1. TlCrRuO6 (P-3), (0001) surface: ML-r2SCAN surface energy 0.22 J/m²
2. lanthanum thorium thallium carbide (La2Th2Tl2C3) (P-3m1), (0001) face: ML-r2SCAN surface energy 0.47 J/m²
3. (10-11)-oriented Al3B11O33V8 surface (R32): ML-r2SCAN+U+rVV10 surface energy 1.56 J/m²
4. Bi2SeF4 (R-3m), (01-12) surface: ML-r2SCAN+rVV10 surface energy 0.46 J/m²
5. cesium lutetium arsenide (Cs3LuAs2) (Ibam), (211) face: ML-r2SCAN+rVV10 surface energy 0.34 J/m²
6. magnesium germanide (MgGe) (Pnma), (101) face: ML-r2SCAN surface energy 0.65 J/m²
7. CuSiSbTe (R3m), (0001) surface: ML-r2SCAN+rVV10 surface energy 0.52 J/m²
8. (0001)-oriented NP3S3Y8 surface (R-3m): ML-LDA surface energy 1.24 J/m²